Machine-learning estimates, not calculations

{"compound": "Fm-3m Ag(110) on Fd-3m Mg2GeO4(111)", "method": "surrogate r2SCAN+rVV10", "remark": "this method failed a lab check: work of separation", "interfacial work of separation [J/m²]": 1.3}
{"compound": "Fm-3m ScS(100) on P2/c YTaO4(001)", "method": "surrogate r2SCAN+rVV10", "remark": "this method failed a lab check: work of separation", "interfacial work of separation [J/m²]": 1.63}
{"compound": "Ti₂AlN(0001) on CuSbS₂(001)", "method": "surrogate r2SCAN+rVV10", "remark": "this method failed a lab check: work of separation", "interfacial work of separation [J/m²]": 3.61}
{"compound": "hexagonal CdSe(101̄0) on SrNiF₆(101̄0)", "method": "surrogate r2SCAN+rVV10", "interfacial work of separation [J/m²]": 0.56}